Zr4Ga3PdLa2 (P-4m2, no. 115) was studied in ML-r2SCAN meta-GGA, where its real part of the dielectric constant at a wavelength of 633 nm equals -1. Within ML-r2SCAN meta-GGA, AuAl5Ca6 (P42/mnm, no. 136) is found to have a real part of the dielectric constant at a wavelength of 633 nm of -7. Ni3CoFe (Cm, no. 8) was studied in ML-r2SCAN meta-GGA, where its real part of the dielectric constant at a wavelength of 633 nm equals -9. Within ML-r2SCAN meta-GGA, Ni9Pd2Pt (P-4n2) is found to have a real part of the dielectric constant at a wavelength of 633 nm of -15. Within ML-r2SCAN+U+rVV10, Ru3Cr2Mn7O24 (Cmmm, no. 65) is found to have a real part of the dielectric constant at a wavelength of 633 nm of 8. Zn3NbMg4 (P4/mmm, no. 123) was studied in ML-r2SCAN meta-GGA, where its real part of the dielectric constant at a wavelength of 633 nm equals -11. AuCu3-type Tl3U was studied in ML-r2SCAN meta-GGA, where its real part of the dielectric constant at a wavelength of 633 nm equals -14. Within ML-r2SCAN meta-GGA, AlPt2MgSi (P4/nmm, no. 129) is found to have a real part of the dielectric constant at a wavelength of 633 nm of -9. SrY2Ag2 (P4/mbm) was studied in ML-r2SCAN meta-GGA, where its real part of the dielectric constant at a wavelength of 633 nm equals -7. Within ML-r2SCAN meta-GGA, HfTi4In (F-43m) is found to have a real part of the dielectric constant at a wavelength of 633 nm of -3. Within ML-r2SCAN meta-GGA, Al20Co2Ca (Fd-3m, no. 227) is found to have a real part of the dielectric constant at a wavelength of 633 nm of -19. Pt3Pd2Ga (P-3m1) was studied in ML-r2SCAN meta-GGA, where its real part of the dielectric constant at a wavelength of 633 nm equals -12. GaCo3Ag (P21/m, no. 11) was studied in ML-r2SCAN meta-GGA, where its real part of the dielectric constant at a wavelength of 633 nm equals -8. Within ML-r2SCAN meta-GGA, W6Sn (I4/mmm, no. 139) is found to have a real part of the dielectric constant at a wavelength of 633 nm of 7. Within ML-r2SCAN meta-GGA, ScAuP5 (P4/mmm) is found to have a real part of the dielectric constant at a wavelength of 633 nm of 5. Within ML-r2SCAN meta-GGA, Nb3VMn4 (Pmmm) is found to have a real part of the dielectric constant at a wavelength of 633 nm of 5.